A fitted model's guesses for materials that may not exist (not simulated directly):

Q: What does ML-r2SCAN+rVV10 with HSE06 band edges give for a WC(10-10) (P-6m2) contact to KErS$_2$(10-14) (R-3m) (remark: this method failed a lab check; 4f levels left out)?
A: The electron barrier is 1.35 eV.

Task: estimate the ML-r2SCAN+rVV10 with HSE06 band edges result for a NbN(100) (Fm-3m) contact to Y$_3$TaO$_7$(110) (C222$_1$) (remark: this method failed a lab check).
Answer: electron barrier 0.93 eV

Task: estimate the ML-r2SCAN+rVV10 with HSE06 band edges result for Fm-3m Pt(110) on Cmc21 SrBi2Ta2O9(110) (remark: this method failed a lab check).
Answer: electron barrier 1.15 eV

Task: estimate the ML-r2SCAN+rVV10 with HSE06 band edges result for a Nb$_5$Se$_4$(110) (I4/m) contact to BiVO$_4$(110) (C2/c) (remark: this method failed a lab check).
Answer: electron barrier 0.40 eV

Q: What does ML-r2SCAN+rVV10 with HSE06 band edges give for Fm-3m Au(111) on I-42d ZnGeAs2(101) (remark: this method failed a lab check)?
A: The electron barrier is 0.78 eV.

Q: What does ML-r2SCAN+rVV10 with HSE06 band edges give for a Cu(110) (Fm-3m) contact to LaGaO$_3$(001) (Pnma) (remark: this method failed a lab check)?
A: The electron barrier is 2.15 eV.

Task: estimate the ML-r2SCAN+rVV10 with HSE06 band edges result for Pm-3m TiRu(110) on P-3m1 MgBr2(0001) (remark: this method failed a lab check).
Answer: electron barrier 1.00 eV

Task: estimate the ML-r2SCAN+rVV10 with HSE06 band edges result for a Ti$_3$Ge(100) (I-4) contact to BaAu$_2$P$_4$(001) (Fddd) (remark: this method failed a lab check).
Answer: electron barrier 0.33 eV

Q: What does ML-r2SCAN+rVV10 with HSE06 band edges give for a TaMoN(001) (P4/nmm) contact to CoF$_2$(110) (P4$_2$/mnm) (remark: this method failed a lab check)?
A: The electron barrier is 2.13 eV.

Task: estimate the ML-r2SCAN+rVV10 with HSE06 band edges result for P4/mmm FePd(101) on P4/mmm TlAlF4(001) (remark: this method failed a lab check).
Answer: electron barrier 2.01 eV

Task: estimate the ML-r2SCAN+rVV10 with HSE06 band edges result for a Sr$_3$SnO(111) (Pm-3m) contact to Lu$_2$Ti$_2$O$_7$(100) (Fd-3m) (remark: this method failed a lab check).
Answer: electron barrier 0.50 eV

Task: estimate the ML-r2SCAN+rVV10 with HSE06 band edges result for a TiSi$_2$(021) (Cmcm) contact to InSb(110) (F-43m) (remark: this method failed a lab check).
Answer: electron barrier -0.34 eV

Task: estimate the ML-r2SCAN+rVV10 with HSE06 band edges result for an Y$_2$C(10-14) (R-3m) contact to Cu$_2$ZnSnSe$_4$(100) (I-4) (remark: this method failed a lab check).
Answer: electron barrier -0.03 eV

Task: estimate the ML-r2SCAN+rVV10 with HSE06 band edges result for a Ti$_3$InN(100) (Pm-3m) contact to ZrSiO$_4$(110) (I4$_1$/amd) (remark: this method failed a lab check).
Answer: electron barrier 1.42 eV

Task: estimate the ML-r2SCAN+rVV10 with HSE06 band edges result for a TiAl$_3$(101) (I4/mmm) contact to BaMg$_2$P$_2$(10-11) (P-3m1) (remark: this method failed a lab check).
Answer: electron barrier 0.21 eV

Q: What does ML-r2SCAN+rVV10 with HSE06 band edges give for a TaN(11-20) (P-6m2) contact to CaGeN$_2$(101) (I-42d) (remark: this method failed a lab check)?
A: The electron barrier is 1.44 eV.

Q: What does ML-r2SCAN+rVV10 with HSE06 band edges give for a C(0001) (P6$_3$/mmc) contact to AlInP$_2$(100) (P-4m2) [zincblende (110)] (remark: this method failed a lab check)?
A: The electron barrier is 0.94 eV.

Task: estimate the ML-r2SCAN+rVV10 with HSE06 band edges result for a Sb(0001) (R-3m) contact to SrSnO$_3$(010) (Pnma) (remark: this method failed a lab check).
Answer: electron barrier 0.84 eV

Task: estimate the ML-r2SCAN+rVV10 with HSE06 band edges result for a Ti(0001) (P6$_3$/mmc) contact to AlAs(110) (F-43m) (remark: this method failed a lab check).
Answer: electron barrier 0.63 eV

Task: estimate the ML-r2SCAN+rVV10 with HSE06 band edges result for Fm-3m VN(100) on P4/nmm WO3(001) (remark: this method failed a lab check).
Answer: electron barrier -0.68 eV

Task: estimate the ML-r2SCAN+rVV10 with HSE06 band edges result for a LaMg$_2$(111) (Fd-3m) contact to CaSnO$_3$(010) (Pnma) (remark: this method failed a lab check).
Answer: electron barrier -0.01 eV

Q: What does ML-r2SCAN+rVV10 with HSE06 band edges give for a FeNi(001) (P4/mmm) contact to ZnPtF$_6$(11-20) (R-3) (remark: this method failed a lab check)?
A: The electron barrier is 1.14 eV.

Task: estimate the ML-r2SCAN+rVV10 with HSE06 band edges result for a HoRh(100) (Pm-3m) contact to HfZrO$_4$(001) (P-1) [baddeleyite (001)] (remark: this method failed a lab check; 4f levels left out).
Answer: electron barrier 0.94 eV

Task: estimate the ML-r2SCAN+rVV10 with HSE06 band edges result for a CoSi$_2$(110) (Fm-3m) contact to Y$_3$GaO$_6$(110) (Cmc2$_1$) (remark: this method failed a lab check).
Answer: electron barrier 1.94 eV

Q: What does ML-r2SCAN+rVV10 with HSE06 band edges give for P63/mmc Tc(0001) on Cmc21 Si2N2O(110) (remark: this method failed a lab check)?
A: The electron barrier is 3.79 eV.

Task: estimate the ML-r2SCAN+rVV10 with HSE06 band edges result for a Zr(0001) (P6$_3$/mmc) contact to Ag$_2$SiS$_3$(001) (P2$_1$/c) (remark: this method failed a lab check).
Answer: electron barrier 0.77 eV

Task: estimate the ML-r2SCAN+rVV10 with HSE06 band edges result for Fm-3m Pt(100) on F-43m BeTe(110) (remark: this method failed a lab check).
Answer: electron barrier 1.53 eV

Task: estimate the ML-r2SCAN+rVV10 with HSE06 band edges result for a PtIn$_2$(111) (Fm-3m) contact to BaCu$_2$S$_2$(001) (Pnma) (remark: this method failed a lab check).
Answer: electron barrier 1.47 eV

Q: What does ML-r2SCAN+rVV10 with HSE06 band edges give for a SiTe$_2$(01-11) (P-3m1) contact to KCl(100) (Fm-3m) (remark: this method failed a lab check)?
A: The electron barrier is 4.17 eV.

Q: What does ML-r2SCAN+rVV10 with HSE06 band edges give for R-3m Sb(0001) on Pm-3m SrZrO3(110) (remark: this method failed a lab check)?
A: The electron barrier is 1.88 eV.

Task: estimate the ML-r2SCAN+rVV10 with HSE06 band edges result for a Ti$_2$GaC(0001) (P6$_3$/mmc) contact to Se(10-10) (P3$_1$21) (remark: this method failed a lab check).
Answer: electron barrier 1.15 eV

Task: estimate the ML-r2SCAN+rVV10 with HSE06 band edges result for a TbHg(100) (Pm-3m) contact to AlGa$_3$N$_4$(010) (Cm) [wurtzite (11-20)] (remark: this method failed a lab check; 4f levels left out).
Answer: electron barrier 1.44 eV